# Neural-network predictions for possibly hypothetical materials (not first-principles results)

Crystal  Symmetry  Functional  Result
BiMgSc  P-6m2  ML-r²SCAN+rVV10  highest plasma frequency 2.62 eV
CaGe2H2O4  P43212  ML-r²SCAN+rVV10 and r²SCAN  size of hydrostatic d 0.00 pC/N